Here we consider RuCo2Si, which has an ML-estimated Debye temperature of 580 K. Here we consider Ca2Tb2V2GeO12, which has an ML-estimated Debye temperature of 460 K. Here we consider RbFe2Sb2, which has an ML-estimated Debye temperature of 190 K. Here we consider Ca9Ni38, which has an ML-estimated Debye temperature of 390 K. Here we consider Nd0.178Y0.712Ir4Ge12, which has an ML-estimated Debye temperature of 280 K. Here we consider HPt4Rh2, which has an ML-estimated Debye temperature of 310 K. Here we consider Ni0.92Cu0.08, which has an ML-estimated Debye temperature of 480 K. Here we consider FeSn0.95Sb0.05, which has an ML-estimated Debye temperature of 350 K.